formula	method	remark	electron tunneling barrier [eV]
Rh0.8P0.2O0.33N0.78 on GaN	ML-r²SCAN with hybrid band edges	a learned potential made the glass; this method failed a lab check	0.40